BiScS₂ (space group R-3m, No. 166) was studied in ML-r2SCAN+rVV10, where its predicted electronic band gap equals 0.00 eV.
Within ML-r²SCAN, Sc₂Ni₂Ge₃ (space group Cmcm, No. 63) is found to have a predicted electronic band gap of 0.00 eV.